Estimated by a model fitted to DFT

We ran ML-predicted r2SCAN+rVV10 on a LiPb(01-12) [R-3m]/TbZn(110) [Pm-3m] stack and found that its work of separation is 1.77 J/m². We ran ML-predicted r2SCAN+rVV10 on Pm-3n W(110) on F-43m LiZnN(110) (remark: this method failed a lab check: work of separation) and found that its work of separation is 3.61 J/m². We ran ML-predicted r2SCAN+rVV10 on a V2MoO8(010) [Cmm2]/RuIn3(101) [P42/mnm] stack and found that its work of separation is 1.64 J/m². We ran ML-predicted r2SCAN+rVV10 on a LaMg3(100) [Fm-3m]/Sr4As2O(001) [I4/mmm] stack (remark: this method failed a lab check: work of separation) and found that its work of separation is 0.87 J/m². When Pm-3m KMgH3(100) on P4/nmm LaCuOS(001) is calculated with ML-predicted r2SCAN+rVV10, the work of separation is 0.98 J/m². When a Ti3Al(20-21) [P63/mmc]/PbF2(110) [Fm-3m] stack is calculated with ML-predicted r2SCAN+rVV10 (remark: this method failed a lab check: work of separation), the work of separation is 1.75 J/m². When a GaSe(0001) [P63/mmc]/Tb2O2Te(101) [I4/mmm] stack is calculated with ML-predicted r2SCAN+rVV10, the work of separation is 0.4 J/m². We ran ML-predicted r2SCAN+rVV10 on an Ir3Si4(100) [Pnma]/CuSbS2(001) [Pnma] stack (remark: this method failed a lab check: work of separation) and found that its work of separation is 2.07 J/m². We ran ML-predicted r2SCAN+rVV10 on a Nb3B4(101) [Immm]/GaSe(0001) [P-6m2] stack (remark: this method failed a lab check: work of separation) and found that its work of separation is 1.03 J/m². We ran ML-predicted r2SCAN+rVV10 on a Pt(111) [Fm-3m]/ZrW2(111) [Fd-3m] stack and found that its work of separation is 6.15 J/m². When a Ta2C(01-11) [P-3m1]/SrMg(110) [Pm-3m] stack is calculated with ML-predicted r2SCAN+rVV10, the work of separation is 1.91 J/m². When a TbZn(110) [Pm-3m]/MnIr(110) [P4/mmm] stack is calculated with ML-predicted r2SCAN+rVV10, the work of separation is 3.72 J/m². When a Li2O(111) [Fm-3m]/ZnGeO3(0001) [R-3] stack is calculated with ML-predicted r2SCAN+rVV10, the work of separation is 1.13 J/m². When a Co(10-11) [P63/mmc]/Pd(111) [Fm-3m] stack is calculated with ML-predicted r2SCAN+rVV10, the work of separation is 3.99 J/m². When a Ca3PN(100) [Pm-3m]/BaHCl(001) [P4/nmm] stack is calculated with ML-predicted r2SCAN+rVV10, the work of separation is 0.48 J/m². When Pm-3m NiAl(110) on P21/m HfS3(001) is calculated with ML-predicted r2SCAN+rVV10 (remark: this method failed a lab check: work of separation), the work of separation is 0.84 J/m².